Surrogate-model predictions for known or invented materials (not simulated directly):

ML-r2SCAN+rVV10 run on amorphous In33La31Zn24Ga12 oxide (remark: a learned potential made the glass) finished: tensile modulus = 90 GPa
ML-r2SCAN+rVV10 run on CdInAsS (space group #156) finished: shear modulus = 22.2 GPa
ML-HSE06 run on RbNpI6 (space group R-3m) finished: estimated band gap = 0.35 eV
ML-r2SCAN run on TlO(OH) (space group #14), H and Tl on each other's sites, charge: 0 finished: close anti-site pair energy = 2.28 eV
an ML model of the study of a defect (r2SCAN+rVV10, against HSE06's band edges, with one trapped carrier's self-interaction removed) run on Ba3TaAs3O (space group #62), substitutional Nb impurity at the Ta site (remark: further charges may be stable) finished: defect formation enthalpy at mid-gap EF under the growth conditions most favourable to the defect = 0.26 eV
ML-r2SCAN with HSE06's shift run on non-crystalline Zr0.72Ti0.2La0.08O1.96 (remark: a learned potential made the glass; this method failed a lab check) finished: estimated optical band gap (Tauc) = 4.48 eV
ML-r2SCAN run on NaLi2TaSi4O12 (space group #13) finished: incompressibility = 79 GPa
ML-r2SCAN run on PbSiO (space group #143), (10-10) face finished: E_vac − EF = 3.98 eV
ML-HSE06 run on CaV3O8 (space group #15) finished: electronic dielectric constant = 4.01
ML-HSE06 run on SrAu2O4 (space group #88), substitutional Li impurity at the Sr site (remark: further charges may be stable) finished: (0/-) CTL above the VBM = 0.51 eV
ML-r2SCAN+U run on Ga2Mo5O15 (space group #160) finished: incompressibility = 108 GPa
ML-PBEsol + spin-orbit coupling run on Pt5CuP (space group #10) finished: electrical resistivity at 300 K = 19.7 μΩ cm
ML-r2SCAN with HSE06 band edges run on Ir2Si/Ge(110) Schottky contact (remark: this method failed a lab check) finished: Schottky barrier Φn = 0.60 eV
ML-r2SCAN+rVV10 run on Mo-terminated SrMoO3(001) with a Mg(0001) overlayer (remark: this method failed a lab check) finished: ideal work of separation = 1.62 J m⁻²
an ML model of a dielectric-dependent hybrid + spin-orbit coupling run on Ba0.5Pb0.5Zr0.25Hf0.75O3/SrHfO3, (001) orientation, at the in-plane lattice constant of BiIn0.75Lu0.25O3 (remark: this method failed a lab check) finished: VBM of Ba0.5Pb0.5Zr0.25Hf0.75O3 relative to SrHfO3 = 0.84 eV
ML-r2SCAN run on Na3LiZr2S6 (space group #12), calculated at 300 K finished: isotopically pure κph = 2.10 W/(m K)
ML-DD-RSH-CAM run on Bi2MgS4 (space group #166), vacancy on the S sublattice (remark: further charges may be stable) finished: (0/-) CTL above the VBM = 1.65 eV
ML-r2SCAN run on Be2PN3 (space group #36), neutral vacancy on the Be sublattice, Be-rich growth conditions finished: formation enthalpy = 7.07 eV
ML-r2SCAN run on Ba2TiS4 (space group #62) finished: incompressibility = 38.1 GPa
ML-r2SCAN run on Zr8OsPd2 (space group #12), (100) face finished: E_vac − EF = 3.41 eV
ML-HSE06 run on Y6AsTe3Se2 (space group #12) finished: estimated band gap = 0.00 eV
an ML model of a dielectric-dependent hybrid + spin-orbit coupling run on Ca0.5Ba0.5HfO3/Sr0.5Ba0.5GeO3, (001) orientation, at the in-plane lattice constant of LaScO3 (remark: this method failed a lab check) finished: CBM of Ba0.5Sr0.5GeO3 relative to Ba0.5Ca0.5HfO3 = -3.63 eV
ML-r2SCAN with HSE06 band edges run on ZnSc2O4 (space group #227), substitutional vanadium impurity at the Sc site, growth conditions most conducive to defect formation (remark: further charges may be stable) finished: defect formation energy at mid-gap = -0.12 eV
ML-HSE06 + spin-orbit coupling run on Ga0.8125In0.1875P/AlAs, (110) orientation, at the in-plane lattice constant of GaP0.375Sb0.625 (remark: this method failed a lab check) finished: CBM of AlAs relative to In0.1875Ga0.8125P = 0.41 eV